{"compound": "amorphous Si77Hf20La3 oxide", "method": "ML-r2SCAN+rVV10", "remark": "a learned potential made the glass", "material density [g/cc]": 3.53}
{"compound": "non-crystalline Bi₀.₆Nb₀.₄O₁.₉", "method": "ML-r2SCAN+rVV10", "remark": "a learned potential made the glass", "material density [g/cc]": 6.99}
{"compound": "non-crystalline Co₀.₁₆Ti₀.₁₅B₀.₆₉", "method": "ML-r2SCAN", "remark": "a learned potential made the glass", "material density [g/cc]": 5.59}
{"compound": "amorphous Si46Y43Zr11 oxide", "method": "ML-r2SCAN+rVV10", "remark": "a learned potential made the glass", "material density [g/cc]": 4.04}
{"compound": "non-crystalline Si₀.₄₅B₀.₁Se₀.₄₅", "method": "ML-r2SCAN+rVV10", "remark": "a learned potential made the glass", "material density [g/cc]": 3.26}
{"compound": "amorphous As13Se71S16", "method": "ML-r2SCAN+rVV10", "remark": "a learned potential made the glass", "material density [g/cc]": 3.92}
{"compound": "amorphous Sn63Sb23Al14 oxide", "method": "ML-r2SCAN+rVV10", "remark": "a learned potential made the glass", "material density [g/cc]": 6.11}
{"compound": "amorphous Ga27Ge37S22Ag14", "method": "ML-r2SCAN+rVV10", "remark": "a learned potential made the glass", "material density [g/cc]": 5.33}
{"compound": "non-crystalline Zn₀.₃₈Zr₀.₂₂Sn₀.₂₁Si₀.₁₉O₁.₆₂", "method": "ML-r2SCAN+rVV10", "remark": "a learned potential made the glass", "material density [g/cc]": 5.17}
{"compound": "non-crystalline germanium tungsten oxynitride (W/(Ge+W) = 0.37, N/(N+O) = 0.05)", "method": "ML-r2SCAN+rVV10", "remark": "a learned potential made the glass", "material density [g/cc]": 4.55}
{"compound": "a-Mo₀.₇₂Co₀.₂₈", "method": "ML-r2SCAN", "remark": "a learned potential made the glass", "material density [g/cc]": 9.85}
{"compound": "non-crystalline Ge₀.₂₄Te₀.₇Se₀.₀₆", "method": "ML-r2SCAN+rVV10", "remark": "a learned potential made the glass", "material density [g/cc]": 5.33}
{"compound": "non-crystalline Ge₀.₁₅Si₀.₅₅Se₀.₃", "method": "ML-r2SCAN+rVV10", "remark": "a learned potential made the glass", "material density [g/cc]": 3.56}
{"compound": "non-crystalline Zn₀.₅₇Ge₀.₃₅Sn₀.₀₈O₁.₄₃", "method": "ML-r2SCAN+rVV10", "remark": "a learned potential made the glass", "material density [g/cc]": 5.22}
{"compound": "amorphous Sc79Ti21 oxide", "method": "ML-r2SCAN+rVV10", "remark": "a learned potential made the glass", "material density [g/cc]": 3.89}
{"compound": "non-crystalline Ti₀.₆₅Sn₀.₃₅O₂", "method": "ML-r2SCAN+rVV10", "remark": "a learned potential made the glass", "material density [g/cc]": 4.93}
{"compound": "non-crystalline La₀.₅₃Zr₀.₄₇O₁.₇₃", "method": "ML-r2SCAN+rVV10", "remark": "a learned potential made the glass", "material density [g/cc]": 5.89}
{"compound": "non-crystalline barium silicon oxynitride (Si/(Ba+Si) = 0.43, N/(N+O) = 0.4)", "method": "ML-r2SCAN+rVV10", "remark": "a learned potential made the glass", "material density [g/cc]": 4.68}
{"compound": "non-crystalline Hf₀.₈₈Nb₀.₀₆La₀.₀₆O₂", "method": "ML-r2SCAN+rVV10", "remark": "a learned potential made the glass", "material density [g/cc]": 8.99}
{"compound": "non-crystalline Ge₀.₀₄Si₀.₀₆Te₀.₆₇Se₀.₂₃", "method": "ML-r2SCAN+rVV10", "remark": "a learned potential made the glass", "material density [g/cc]": 5.16}
{"compound": "non-crystalline Sr₀.₅₅Si₀.₂₁Se₀.₂₄", "method": "ML-r2SCAN+rVV10", "remark": "a learned potential made the glass", "material density [g/cc]": 3.76}
{"compound": "amorphous Nb52Hf22Lu18Si8 oxide", "method": "ML-r2SCAN+rVV10", "remark": "a learned potential made the glass", "material density [g/cc]": 5.98}
{"compound": "non-crystalline P₀.₇₇Ti₀.₂₃O₂.₃₉", "method": "ML-r2SCAN+rVV10", "remark": "a learned potential made the glass", "material density [g/cc]": 2.84}
{"compound": "non-crystalline Hf₀.₇₂Nb₀.₁₂Ge₀.₁₁Si₀.₀₅O₂.₀₆", "method": "ML-r2SCAN+rVV10", "remark": "a learned potential made the glass", "material density [g/cc]": 7.87}
{"compound": "amorphous Ge16Sb14Te47Se23", "method": "ML-r2SCAN+rVV10", "remark": "a learned potential made the glass", "material density [g/cc]": 5.27}
{"compound": "non-crystalline Te₀.₇₂Ti₀.₂W₀.₀₈O₂.₀₈", "method": "ML-r2SCAN+rVV10", "remark": "a learned potential made the glass", "material density [g/cc]": 5.39}
{"compound": "amorphous Ta54Bi27Zn19 oxide", "method": "ML-r2SCAN+rVV10", "remark": "a learned potential made the glass", "material density [g/cc]": 7.93}
{"compound": "non-crystalline zirconium lanthanum oxynitride (La/(Zr+La) = 0.3, N/(N+O) = 0.13)", "method": "ML-r2SCAN+rVV10", "remark": "a learned potential made the glass", "material density [g/cc]": 5.72}
{"compound": "non-crystalline La₀.₃₂Ta₀.₃₁Ti₀.₂₇Si₀.₁O₂", "method": "ML-r2SCAN+rVV10", "remark": "a learned potential made the glass", "material density [g/cc]": 6.01}
{"compound": "non-crystalline Ta₀.₇Ti₀.₂₃Nb₀.₀₇O₂.₃₉", "method": "ML-r2SCAN+rVV10", "remark": "a learned potential made the glass", "material density [g/cc]": 6.65}
{"compound": "non-crystalline Ga₀.₈₈La₀.₁₂O₁.₅", "method": "ML-r2SCAN+rVV10", "remark": "a learned potential made the glass", "material density [g/cc]": 5.38}
{"compound": "non-crystalline Al₀.₅₅Hf₀.₁₇Si₀.₁₅Zr₀.₁₃O₁.₇₂", "method": "ML-r2SCAN+rVV10", "remark": "a learned potential made the glass", "material density [g/cc]": 4.65}